compound, space group, method, remark, result
Sn2PtAu, Cmcm, ML-DFT (r2SCAN), -, absorption of a small sphere in water (400 to 700 nm) 13.9 μm²/μm³
CuFe15O22, P-1, ML-DFT (r2SCAN), -, density 5.22 g/cm³
In5Co2Hf4, P2/m, ML-DFT (r2SCAN), -, Curie Weiss temperature 253 K
MgCdS2, I-42d, ML-r2SCAN+rVV10, -, highest phonon frequency 394 cm-1
hexagonal Nd2O3 (0001)/TiO2 (101) (I4_1/amd) stack, -, ML-r2SCAN+rVV10 with HSE06 band edges, 4f levels left out, conduction offset (film less substrate) 2.33 eV
Mg4Sc6Mn20Al15C15, Pn-3, ML-DFT (r2SCAN), -, magnetic moment 0.001 μB per atom
ordered LaIn0.25Ga0.75, R-3m, ML-DFT (r2SCAN), -, resistivity times mean free path 27.4 ×10⁻¹⁶ Ω m²
Dy2NiS4, Fd-3m, ML-DFT (r2SCAN), -, minimum lattice thermal conductivity 0.634 W/(m K)